Estimated by a model fitted to DFT

## 4H-SiC, substitutional Cl on the C site as a nearest neighbour of substitutional Sc on the Si site
ML-predicted HSE06 results
remark: shallow levels aren't counted
-1/-2 level, VBM-referenced: 3.11 eV

## GeO2 (space group P42/mnm), interstitial Lu diffusion, rutile, charge +3
surrogate HSE06 results
migration barrier: 1.58 eV